ML estimates for materials that may not exist (not simulated directly)

## BiGaO₃/KNbO₃ heterostructure grown on NdScO₃(001)
an ML model of a dielectric-dependent hybrid + SOC results
remark: this method failed a lab check
barrier height for electrons going from BiGaO₃ to KNbO₃: -0.77 eV

## β-(InₓGa₁₋ₓ)₂O₃ (x = 0.125)/β-(AlₓGa₁₋ₓ)₂O₃ (x = 0.625) heterostructure grown on β-AlGaO₃(001)
an ML model of a dielectric-dependent hybrid + SOC results
remark: this method failed a lab check
barrier height for electrons going from β-In₀.₂₅Ga₁.₇₅O₃ to β-Al₁.₂₅Ga₀.₇₅O₃: 1.43 eV

## β-Al0.5In0.5GaO3/β-Al0.5In0.25Ga1.25O3 on β-Ga2O3(−201)
an ML model of a dielectric-dependent hybrid + SOC results
remark: this method failed a lab check
barrier height for electrons going from β-Al₀.₅In₀.₅GaO₃ to β-Al₀.₅In₀.₂₅Ga₁.₂₅O₃: 0.17 eV

## PbTiO₃/LaScO₃ heterostructure grown on KTaO₃(001)
an ML model of a dielectric-dependent hybrid + SOC results
remark: this method failed a lab check
barrier height for electrons going from PbTiO₃ to LaScO₃: 2.81 eV

## β-AlₓIn₁₋ₓGaO₃ (x = 0.5)/β-AlGaO₃ heterostructure grown on β-Ga₂O₃(2̄01)
an ML model of a dielectric-dependent hybrid + SOC results
remark: this method failed a lab check
barrier height for electrons going from β-Al₀.₅In₀.₅GaO₃ to β-AlGaO₃: 0.73 eV

## β-AlGaO₃/β-AlInₓGa₁₋ₓO₃ (x = 0.5) heterostructure grown on β-Al₀.₂₅In₀.₂₅Ga₁.₅O₃(010)
an ML model of a dielectric-dependent hybrid + SOC results
remark: this method failed a lab check
barrier height for electrons going from β-AlGaO₃ to β-AlIn₀.₅Ga₀.₅O₃: -0.97 eV

## β-Al₀.₂₅In₀.₂₅Ga₁.₅O₃/β-Al₁.₅In₀.₂₅Ga₀.₂₅O₃ heterostructure grown on β-Al₀.₅In₀.₅GaO₃(2̄01)
an ML model of a dielectric-dependent hybrid + SOC results
remark: this method failed a lab check
barrier height for electrons going from β-Al₀.₂₅In₀.₂₅Ga₁.₅O₃ to β-Al₁.₅In₀.₂₅Ga₀.₂₅O₃: 0.81 eV

## SrHfO₃/PbHfₓSn₁₋ₓO₃ (x = 0.5) heterostructure grown on BaSn₀.₇₅Ge₀.₂₅O₃(001)
an ML model of a dielectric-dependent hybrid + SOC results
remark: this method failed a lab check
barrier height for electrons going from SrHfO₃ to PbHf₀.₅Sn₀.₅O₃: -1.87 eV

## β-Al0.5In0.25Ga1.25O3/β-Al0.75Ga1.25O3 on β-In2O3(001)
an ML model of a dielectric-dependent hybrid + SOC results
remark: this method failed a lab check
barrier height for electrons going from β-Al₀.₅In₀.₂₅Ga₁.₂₅O₃ to β-Al₀.₇₅Ga₁.₂₅O₃: 0.28 eV

## β-Al₁.₂₅In₀.₂₅Ga₀.₅O₃/β-(ScₓIn₁₋ₓ)₂O₃ (x = 0.75) heterostructure grown on β-Ga₂O₃(001)
an ML model of a dielectric-dependent hybrid + SOC results
remark: this method failed a lab check
barrier height for electrons going from β-Al₁.₂₅In₀.₂₅Ga₀.₅O₃ to β-Sc₁.₅In₀.₅O₃: 0.63 eV

## BaSn0.25Ti0.75O3/CaZrO3 on Ba0.5Ca0.5Hf0.5Ti0.5O3(001)
an ML model of a dielectric-dependent hybrid + SOC results
remark: this method failed a lab check
barrier height for electrons going from BaSn₀.₂₅Ti₀.₇₅O₃ to CaZrO₃: 2.24 eV

## SrGeO3/SrHf0.75Sn0.25O3 on PrScO3(001)
an ML model of a dielectric-dependent hybrid + SOC results
remark: this method failed a lab check
barrier height for electrons going from SrGeO₃ to SrHf₀.₇₅Sn₀.₂₅O₃: 3.85 eV

## SrₓPb₁₋ₓZrO₃ (x = 0.5)/BiLuO₃ heterostructure grown on Sr₀.₅Pb₀.₅ZrO₃(001)
an ML model of a dielectric-dependent hybrid + SOC results
remark: this method failed a lab check
barrier height for electrons going from Sr₀.₅Pb₀.₅ZrO₃ to BiLuO₃: -0.64 eV

## SrₓPb₁₋ₓTiO₃ (x = 0.5)/BaₓPb₁₋ₓSnO₃ (x = 0.5) heterostructure grown on NdGaO₃(001)
an ML model of a dielectric-dependent hybrid + SOC results
remark: this method failed a lab check
barrier height for electrons going from Sr₀.₅Pb₀.₅TiO₃ to Ba₀.₅Pb₀.₅SnO₃: -0.25 eV

## β-AlGaO₃/β-Al₀.₂₅In₀.₂₅Ga₁.₅O₃ heterostructure grown on β-AlIn₀.₅Ga₀.₅O₃(010)
an ML model of a dielectric-dependent hybrid + SOC results
remark: this method failed a lab check
barrier height for electrons going from β-AlGaO₃ to β-Al₀.₂₅In₀.₂₅Ga₁.₅O₃: -1.03 eV

## LaAlO₃/CaZrO₃ heterostructure grown on CaTiO₃(001)
an ML model of a dielectric-dependent hybrid + SOC results
remark: this method failed a lab check
barrier height for electrons going from LaAlO₃ to CaZrO₃: 0.25 eV